These calculated values have been blurred a little, so none is exact.

In the case of a ZrOS(110)/CaCN2(11-20) stack, the valence band offset (ZrOS relative to CaCN2) from approximate r2SCAN+rVV10 with HSE06 band edges is -0.13 eV.
Method: approximate r2SCAN+rVV10 with HSE06 band edges; property: valence band offset (FeP2 relative to CaPtF6); structure: a FeP2(001)/CaPtF6(01-12) stack; value: 2.75 eV.
For Pnma Cs2S(001) on I4mm BaSrTi2O6(110) [perovskite (100)], we find the approximate r2SCAN+rVV10 with HSE06 band edges valence band offset (Cs2S relative to BaSrTi2O6) to be 2.21 eV.
[approximate r2SCAN+rVV10 with HSE06 band edges] The valence band offset (Rh2O3 relative to KI) for Pbcn Rh2O3(001) on Fm-3m KI(110) is 1.25 eV.
For the valence band offset (PbS relative to InVO4) for a PbS(110)/InVO4(001) stack, the approximate r2SCAN+rVV10 with HSE06 band edges value is 3.03 eV.
For Cm ScAl3N4(010) [wurtzite (11-20)] on P21 HfZrO4(10-2) [ferroelectric hafnia (210)], the approximate r2SCAN+rVV10 with HSE06 band edges valence band offset (ScAl3N4 relative to HfZrO4) is 1.91 eV.
Going by approximate r2SCAN+rVV10 with HSE06 band edges, the valence band offset (AlInP2 relative to In2O3) for an AlInP2(112) [zincblende (110)]/In2O3(110) stack should be 1.73 eV.
Using approximate r2SCAN+rVV10 with HSE06 band edges, we find that the valence band offset (CuAlO2 relative to SrTiO3) for a hexagonal CuAlO2(10-10)/SrTiO3(100) stack is 1.14 eV.
When a Li3NbO4(100)/KPrS2(10-14) stack (remark: 4f levels left out) is treated with approximate r2SCAN+rVV10 with HSE06 band edges, the valence band offset (Li3NbO4 relative to KPrS2) is -2.39 eV.
System: a RbPrSe2(0001)/ZrMo2O8(20-1) stack (remark: 4f levels left out); functional: approximate r2SCAN+rVV10 with HSE06 band edges; valence band offset (RbPrSe2 relative to ZrMo2O8): about 3.44 eV.
Note on Pnma LaRhO3(100) on P31c Si3N4(10-10): valence band offset (LaRhO3 relative to Si3N4) with approximate r2SCAN+rVV10 with HSE06 band edges is -0.14 eV.
[approximate r2SCAN+rVV10 with HSE06 band edges] The valence band offset (BaTiO3 relative to InGaP2) for P4mm BaTiO3(110) on P-4m2 InGaP2(100) [zincblende (110)] is about -3.80 eV.
Property: valence band offset (Ba3GeO relative to BN); system: a Ba3GeO(010)/c-BN(110) stack; approximate r2SCAN+rVV10 with HSE06 band edges value: 4.1 eV.
